Predictions of a model fitted to DFT for real and hypothetical materials

Crystal; Space group; Functional; Shear modulus [GPa]
monoclinic rubidium tetratitanate; C2/m; ML-DFT (r2SCAN); 36.9
orthorhombic Rb4Th2Sc3Nb3O18; Fdd2; ML-r2SCAN+U; 62